These calculated values have been blurred a little, so none is exact.

This section concerns B_Si in the film at the a-Ti0.33Si0.67/Si interface (sample 3, site 3, neighbors: 2 Ti, 4 Si), whose change in n-type Schottky barrier height in approximate r2SCAN (VASP, relaxed) is about -0.04 eV.
What does approximate HSE06 + spin-orbit coupling give for the change in n-type Schottky barrier height of a-Ti0.50Ge0.50/Ge interface model 1 with Sb_Ge in plane 4 (site 1, 4 Ge in the first shell)? -0.70 eV.
We report the approximate HSE06 + spin-orbit coupling change in n-type Schottky barrier height for the Ge-site As impurity in the amorphous overlayer of the Ti0.50(Si,Ge)0.50/Si0.5Ge0.5 contact (wide sample #3, site #17, neighbors Ti ×5, Ge ×1, Si ×3) as 0.04 eV.
The short answer is that the approximate r2SCAN (VASP, relaxed, spin orbit: False) change in n-type Schottky barrier height for the In_Si defect coordinated to 1 Mo and 4 Si at site 3 in plane 2 of Si/a-Mo0.33Si0.67 junction sample 1 is 0.09 eV.
Modelling a-Ni0.50Si0.50/Si interface model 4 with Sb_Si in plane 5 (site 3, 4 Si in the first shell) with approximate HSE06 (VASP, unrelaxed), one finds that the change in n-type Schottky barrier height is about -1.6 eV.
Approximate HSE06 + spin-orbit coupling change in n-type Schottky barrier height for In for Si in plane 2 (site 1, with 4 Si as neighbours) at a contact of amorphous Ti0.62Si0.38 on Si, sample 1: about 0.36 eV.
For an amorphous Ti0.62(Si,Ge)0.38 contact on Si0.5Ge0.5 (sample 3) with P in place of the plane-1 Si atom at site 1 (adjacent to 3 Ti, 2 Ge and 1 Si), the change in n-type Schottky barrier height expected from approximate r2SCAN (VASP, unrelaxed) is about -0.12 eV.
Question: For B in a void of the film (site 1, with 3 Ti and 5 Ge as neighbours) at a contact of amorphous Ti0.50Ge0.50 on Ge, sample 2, what is the change in n-type Schottky barrier height in approximate HSE06 (VASP, unrelaxed, k points: 2)? Answer: about -0.12 eV.
Based on approximate r2SCAN (VASP, relaxed), the change in n-type Schottky barrier height for the As-doped a-Ti0.50(Si,Ge)0.50/Si0.5Ge0.5 interface (sample 21, dopant on Si site 2 of the film, next to 4 Ti, 2 Ge and 1 Si) is estimated at about 0.16 eV.
The approximate r2SCAN (Ansatz, on VASP's structure) functional places the change in n-type Schottky barrier height for As_Si in the film at the a-Ti0.50Si0.50/Si interface (sample 6, site 13, neighbors: 6 Ti, 2 Si) at about 0.16 eV.
In this work, the change in n-type Schottky barrier height for an amorphous Ti0.62(Si,Ge)0.38 contact on Si0.5Ge0.5 (sample 3) with As in place of the plane-1 Si atom at site 1 (adjacent to 3 Ti, 2 Ge and 1 Si) at the approximate r2SCAN (VASP, unrelaxed, k points: 4) level is 0.0 eV.
As for a-Ti0.50Si0.50/Si interface model 14 with As_Si in plane 4 (site 4, 4 Si in the first shell), the change in n-type Schottky barrier height with approximate HSE06 (VASP, unrelaxed, k points: 2) comes out at -0.51 eV.
Approximate HSE06 + spin-orbit coupling | C in a void of the film (site 1, with 3 Ti as neighbours) at a contact of amorphous Ti0.62Si0.38 on Si, sample 2 | change in n-type Schottky barrier height | about -0.13 eV
